Surrogate-model predictions

crystal	theory	remark	work of separation [J/m²]
tetragonal NdOBr(001) with a cubic TiN(100) overlayer	ML-estimated r²SCAN+rVV10	this method failed a lab check: work of separation	0.46